ML estimates (not simulated directly).

* rhombohedral Ti₅VCo₄ (R3̄m): ML-r2SCAN imaginary part of the dielectric function at 633 nm 22.9